Estimated by a model fitted to DFT

## YP(100)/TmAu(100) interface
estimated r²SCAN+rVV10 results
work of interfacial separation: 1.84 J m-2

## Nb3Sn(111)/Ir4Si5(100) interface
estimated r²SCAN+rVV10 results
work of interfacial separation: 3.48 J m-2

## YPd3(111)/LuNbO4(110) interface
estimated r²SCAN+rVV10 results
remark: this method failed a lab check: work of separation
work of interfacial separation: 1.43 J m-2

## P-3m1 HfTe2(0001) on Pm-3m TiIr3(111)
estimated r²SCAN+rVV10 results
work of interfacial separation: 1.35 J m-2

## Pnma LaRhO3(110) on R-3 La4Ti3O12(0001)
estimated r²SCAN+rVV10 results
work of interfacial separation: 2.7 J m-2

## Dy(0001)/Pt2Te3(0001) interface
estimated r²SCAN+rVV10 results
work of interfacial separation: 2.13 J m-2

## Dy(0001)/PbSe(100) interface
estimated r²SCAN+rVV10 results
remark: this method failed a lab check: work of separation
work of interfacial separation: 1.89 J m-2

## SrO(100)/YCrO3(100) interface
estimated r²SCAN+rVV10 results
work of interfacial separation: 1.07 J m-2

## P-3m1 Sb2Te(0001) on Aem2 Ta3S2(010)
estimated r²SCAN+rVV10 results
work of interfacial separation: 0.27 J m-2

## R-3m PdCoO2(01-12) on Pnma NiGe(101)
estimated r²SCAN+rVV10 results
work of interfacial separation: 2.28 J m-2

## TaO2(100)/Ag5SbS4(010) interface
estimated r²SCAN+rVV10 results
remark: this method failed a lab check: work of separation
work of interfacial separation: 0.61 J m-2

## Cs2O(0001)/SiO2(110) [I-42d] interface
estimated r²SCAN+rVV10 results
work of interfacial separation: 0.53 J m-2

## Os(0001)/PbO(001) (litharge type) stack
estimated r²SCAN+rVV10 results
remark: this method failed a lab check: a work of adhesion's change between two substrates
work of separation (WoS): 1.07 J m-2

## YbHg(100)/HfTe2(0001) interface
estimated r²SCAN+rVV10 results
work of interfacial separation: 1.52 J m-2

## Ca4P2O(001)/Sr3SiO(010) interface
estimated r²SCAN+rVV10 results
work of interfacial separation: 0.9 J m-2

## LaPd3(111)/LiI(110) interface
estimated r²SCAN+rVV10 results
remark: this method failed a lab check: work of separation
work of interfacial separation: 0.76 J m-2

## Ni3Si(110)/CoSn2(101) interface
estimated r²SCAN+rVV10 results
work of interfacial separation: 3.18 J m-2

## Pm-3m YPt3(100) on F-43m TiNiSn(110)
estimated r²SCAN+rVV10 results
remark: this method failed a lab check: work of separation
work of interfacial separation: 4.2 J m-2

## MoC(10-10)/NdGa2(0001) interface
estimated r²SCAN+rVV10 results
work of interfacial separation: 3.67 J m-2

## P63/mmc Os(0001) on Fm-3m LaBi(100)
estimated r²SCAN+rVV10 results
work of interfacial separation: 2.49 J m-2

## Tl(10-10)/Fe3Al(100) interface
estimated r²SCAN+rVV10 results
work of interfacial separation: 1.98 J m-2

## Mg(0001)/Ti-ended Ti5Si3(0001) (Mn5Si3 type) stack
estimated r²SCAN+rVV10 results
remark: this method has passed no lab check, and failed one on pairs that react
work of separation (WoS): 1.81 J m-2

## FeSi(100)/PbS(100) interface
estimated r²SCAN+rVV10 results
work of interfacial separation: 1.9 J m-2

## Im-3m Na(110) on P-3m1 TiTe2(0001)
estimated r²SCAN+rVV10 results
work of interfacial separation: 1.06 J m-2

## SiC(110) [F-43m]/ScAlO3(001) interface
estimated r²SCAN+rVV10 results
work of interfacial separation: 3.79 J m-2

## Li(110)/MoSi2(001) (molybdenum disilicide type) stack
estimated r²SCAN+rVV10 results
remark: this method has passed no lab check, and failed one on pairs that react
work of separation (WoS): 2.29 J m-2

## Im-3m Mo(100) on Pm-3m ScPd3(110)
estimated r²SCAN+rVV10 results
work of interfacial separation: 4.05 J m-2

## Na(111)/RbSmO2(0001) interface
estimated r²SCAN+rVV10 results
remark: this method failed a lab check: work of separation
work of interfacial separation: 0.21 J m-2

## Na(110)/Al(100) interface
estimated r²SCAN+rVV10 results
work of interfacial separation: 1.07 J m-2

## V8N(110)/RbLuS2(10-14) interface
estimated r²SCAN+rVV10 results
remark: this method failed a lab check: work of separation
work of interfacial separation: 1.31 J m-2

## V3Ge(110)/Li3Sb(100) interface
estimated r²SCAN+rVV10 results
remark: this method failed a lab check: work of separation
work of interfacial separation: 2.08 J m-2

## CoSi2(111)/Mo(100) interface
estimated r²SCAN+rVV10 results
work of interfacial separation: 4.79 J m-2